Read every value below as a machine-learned estimate of what the stated method would give, not as a calculation or measurement. Some random noise has been added.

The entry for one Mo atom in an interstitial position at the Ge(110) face beneath a layer of Cu (fcc) (remark: an idealized interface) records the estimated r2SCAN segregation energy per dopant atom as -2.3 eV.
What does estimated r2SCAN give for the dopant segregation energy (best interface site relative to the semiconductor interior, negative if the interface is preferred) of Sn at a site normally held by Si at an interface site in the Er3Si5 (AlB2 type with ordered vacancies)/Si(110) stack (remark: an idealized interface)? -0.58 eV.
The value we adopt for the estimated r2SCAN segregation energy (best interface site versus semiconductor bulk, negative values favour pile-up) of B at a site normally held by Si at the junction of Sc (hcp) and SiGe(001) (remark: an idealized interface) is -0.94 eV.
Result for an extra Co atom between lattice sites at the buried interface of amorphous Al0.5Ca0.5O0.91N0.23-covered Si3Ge(001) (remark: an idealized interface; a learned potential made the glass), estimated r2SCAN level, segregation energy (best interface site versus semiconductor bulk, negative values favour pile-up): -0.9 eV.
What does estimated r2SCAN give for the segregation energy (negative when the best interface site is more stable than a site inside the semiconductor) of a single Sc interstitial placed at the ZrVSi (relaxed from COD 9008332)-on-Si(110) interface (remark: an idealized interface)? about -2.0 eV.
Note on the Nb interstitial at the TiN (rock salt)/Ge(110) interface (remark: an idealized interface): best-site segregation energy with estimated r2SCAN is -3.11 eV.
Estimated r2SCAN | Te substituting for Si at the Si(111) face beneath a layer of Ni3Ge (remark: an idealized interface) | dopant segregation energy (positive if the dopant prefers the semiconductor interior to every interface site) | -1.3 eV
Using estimated r2SCAN, we find that the interface segregation energy (referenced to the dopant inside the semiconductor, negative if the best interface site attracts it) for an interstitial Ta atom at the junction of Pb and Si(001) (remark: an idealized interface) is -0.5 eV.
With exchange and correlation described by estimated r2SCAN, the dopant segregation energy for the As_Ge substitutional defect sitting between the Ni2Ge film and the Ge(110) surface (remark: an idealized interface) is -1.32 eV.
As for the Sb-on-Si substitution at the interface of Si(110) with an overlayer of ZrSi (remark: an idealized interface), the segregation energy per atom (most stable interface position minus a position inside the semiconductor) with estimated r2SCAN comes out at -0.6 eV.
The estimated r2SCAN prediction for the segregation energy per dopant atom of a single Te atom replacing Ge located at the Ge(111)/C49-TiSi2 boundary (remark: an idealized interface) is -2.77 eV.
In estimated r2SCAN, the interface segregation energy (lowest-energy interface site minus semiconductor bulk site) associated with interstitial Al at the interface of ZrSi (FeB type) on Ge(001) (remark: an idealized interface) is -3.2 eV.
